Cmcm CaAg(010) on P63/mmc GaSe(0001), fit 2 by ML-r2SCAN+rVV10 → minimum interfacial distance 2.95 Å
BaMg2P2 (0001) with a Cs2S (100) overlayer by ML-r2SCAN+rVV10 → minimum interfacial distance 2.57 Å
BaCl2 (100) with a ScAs (100) overlayer by ML-r2SCAN+rVV10 → minimum interfacial distance 2.57 Å
MgSc2S4 (100) with a MgIn2S4 (100) overlayer by ML-r2SCAN+rVV10 → minimum interfacial distance 2.42 Å